Estimates, from a fitted model

For each compound: ML-estimated bandgap [electron-volts]; ML-estimated static dielectric constant; ML-estimated bulk modulus B [GPa]; ML-estimated formation enthalpy [eV/atom]; ML-estimated thermal conductivity [W/m·K]
Al2Rb3P3S12 3.2 7.3 17.7 -1.02 1.10
PrHf0.08Sn0.92O3 3.1 20.9 118 -2.85 1.61
Ga4MnBa2Se9 2.5 11.3 37.9 -1.20 0.86
Bi10Cd8Cr2Cs2Te27 0.37 45.4 29.6 -0.35 0.461
MgSi0.96Ge0.04P2 2.2 10.5 81 -0.54 15.4
PdCs2O8 2.0 6.0 22.5 -0.73 1.32
ZnGa12H10O24 4.8 11.0 122 -1.86 4.40
AgAsSe1.3S0.7 1.5 35.9 39.7 -0.16 0.376